Estimated by a model fitted to DFT

According to surrogate HSE06, the complex formed by carbon at the nitrogen position and yttrium at the silicon position in Si2N2O (Cmc21) has a binding energy for (C_N–Y_Si) (q = +2) from C_N (q = +1) + Y_Si (q = +1) (> 0 is attractive) of 1.25 eV. At the estimated HSE06 level, the complex formed by barium at the zirconium position and germanium at the zirconium position in monoclinic ZrO2 (P21/c) shows a binding energy for neutral defects (> 0 is attractive) of 1.46 eV. According to ML-predicted HSE06, S on O's site next to interstitial Be in HfZrO4 (Pc) (an ordered alloy) has a binding energy for (S_O–Be_i) (q = +8) from S_O (q = +6) + Be_i (q = +2) (> 0 is attractive) of -1.27 eV. At the ML-estimated HSE06 level, the complex formed by gallium at the zinc position and tin at the zinc position in ZnO shows a binding energy for (Ga_Zn–Sn_Zn) (q = +3) from Ga_Zn (q = +1) + Sn_Zn (q = +2) (> 0 is attractive) of -0.85 eV. According to estimated HSE06, the complex formed by carbon at the hafnium position and copper at the hafnium position in monoclinic HfO2 (P21/c) has a binding energy for (C_Hf–Cu_Hf) (q = -5) from C_Hf (q = -2) + Cu_Hf (q = -3) (> 0 is attractive) of -0.05 eV. According to ML-HSE06, the complex formed by aluminum at the gallium position and cadmium at the gallium position in β-Ga2O3 (C2/m) has a binding energy for neutral defects (> 0 is attractive) of 0.07 eV. At the ML-predicted HSE06 level, the complex formed by silicon at the aluminum position and tungsten at the lanthanum position in rhombohedral LaAlO3 shows a binding energy for (Si_Al–W_La) (q = -2) from Si_Al (q = +1) + W_La (q = -2) + e⁻ (> 0 is attractive) of 0.5 eV. According to surrogate HSE06, Cl on O's site next to interstitial Ni in cubic Sc2O3 (Ia-3) has a binding energy for neutral defects (> 0 is attractive) of 0.6 eV. According to ML-predicted HSE06, the complex formed by iron at the magnesium position and tin at the magnesium position in MgO has a binding energy for (Fe_Mg–Sn_Mg) (q = +3) from Fe_Mg (q = +1) + Sn_Mg (q = +2) (> 0 is attractive) of -0.8 eV. At the ML-predicted HSE06 level, As on Hf's site next to Sn on Si's site in HfSiO4 (I41/amd) shows a binding energy for neutral defects (> 0 is attractive) of 0.49 eV. At the ML-estimated HSE06 level, the complex formed by silicon at the boron position and strontium at the boron position in h-BN (P63/mmc) shows a binding energy for (Si_B–Sr_B) (q = -1) from Si_B (q = 0) + Sr_B (q = -1) (> 0 is attractive) of 0.93 eV. At the estimated HSE06 level, the complex formed by gallium at the aluminum position and chromium in an interstitial position in α-Al2O3 (R-3c) shows a binding energy for (Ga_Al–Cr_i) (q = 0) from Ga_Al (q = 0) + Cr_i (q = 0) (> 0 is attractive) of 0.35 eV. According to ML-predicted HSE06, the complex formed by selenium at the arsenic position and cobalt in an interstitial position in GaAs has a binding energy for (Se_As–Co_i) (q = 0) from Se_As (q = +1) + Co_i (q = +1) + 2 e⁻ (> 0 is attractive) of -0.11 eV. At the ML-HSE06 level, the complex formed by manganese in an interstitial position and nitrogen in an interstitial position in α-SnO (P4/nmm) shows a binding energy for neutral defects (> 0 is attractive) of 1.83 eV. According to ML-predicted HSE06, the complex formed by bismuth at a substitutional site and oxygen in an interstitial position in Ge has a binding energy for (Bi_Ge–O_i) (q = +1) from Bi_Ge (q = +1) + O_i (q = 0) (> 0 is attractive) of 0.01 eV. At the ML-estimated HSE06 level, the complex formed by iodine at the nitrogen position and silicon at the gallium position in GaN shows a binding energy for neutral defects (> 0 is attractive) of 0.29 eV. At the surrogate HSE06 level, the complex formed by carbon at the fluorine position and tantalum at the calcium position in fluorite CaF2 shows a binding energy for (C_F–Ta_Ca) (q = -3) from C_F (q = -2) + Ta_Ca (q = -1) (> 0 is attractive) of 1.01 eV. At the estimated HSE06 level, Sc on Ti's site next to Y on Ti's site in anatase TiO2 (I41/amd) shows a binding energy for neutral defects (> 0 is attractive) of 0.45 eV. According to surrogate HSE06, the complex formed by molybdenum at the indium position and an oxygen-site vacancy in bixbyite In2O3 has a binding energy for (Mo_In–V_O) (q = +2) from Mo_In (q = +1) + V_O (q = +1) (> 0 is attractive) of -0.07 eV. According to ML-predicted HSE06, the complex formed by copper in an interstitial position and hydrogen in an interstitial position in ZnSe has a binding energy for neutral defects (> 0 is attractive) of 2.24 eV. At the ML-predicted HSE06 level, the complex formed by aluminum at the silicon position and beryllium at the silicon position in α-quartz SiO2 shows a binding energy for (Al_Si–Be_Si) (q = -3) from Al_Si (q = -1) + Be_Si (q = -2) (> 0 is attractive) of -2.1 eV. At the ML-HSE06 level, Sr on C's site next to interstitial N in C (Fd-3m) shows a binding energy for p-type limit, EF = Ev (> 0 is attractive) of 2.24 eV. According to ML-predicted HSE06, Hf on Y's site next to Mn on Y's site in cubic Y2O3 (Ia-3) has a binding energy for neutral defects (> 0 is attractive) of 3.16 eV. At the estimated HSE06 level, the complex formed by barium at the tin position and zirconium at the tin position in rutile SnO2 shows a binding energy for n-type limit, EF = Ec (> 0 is attractive) of 0.28 eV.